These calculated values have been blurred a little, so none is exact

{"formula": "HfO2", "sg": "Pca21", "case": "Ta on Hf's site next to interstitial H", "xc": "approximate HSE06 hybrid DFT", "E_bind for (Ta(Hf)–H(i))²⁺ formed from Ta(Hf)⁺ + H(i)⁺ (positive means attraction) [eV]": 0.02}